Machine-learning estimates, not calculations

[surrogate r²SCAN+rVV10] orthorhombic Ti₆Ge₅(110) deposited on orthorhombic Cr₃C(010): work of separation = 4.93 J/m²
[surrogate r²SCAN+rVV10] interface between Pt(001) and PbF₂(110) (fluorite type) (remark: this method failed a lab check: a work of adhesion's change between two substrates): work of separation = 0.7 J/m²
[surrogate r²SCAN+rVV10] hexagonal Hf₅Ge₃(101̄0) deposited on orthorhombic Ti₃B₄(001): work of separation = 3.55 J/m²
[surrogate r²SCAN+rVV10] rhombohedral InF₃(011̄2) deposited on cubic KMgH₃(110): work of separation = 1.8 J/m²
[surrogate r²SCAN+rVV10] tetragonal NbTe₄(110) deposited on cubic Ca₃PN(100) (remark: this method failed a lab check: work of separation): work of separation = 1.23 J/m²
[surrogate r²SCAN+rVV10] cubic NdPt₂(100) deposited on tetragonal Pt₂Si(112): work of separation = 3.17 J/m²
[surrogate r²SCAN+rVV10] tetragonal TiAl(110) deposited on cubic ThN(100): work of separation = 1.91 J/m²
[surrogate r²SCAN+rVV10] P-3m1 Ti2O(0001) on Pnma CsPbBr3(010) (remark: this method failed a lab check: work of separation): work of separation = 2.13 J/m²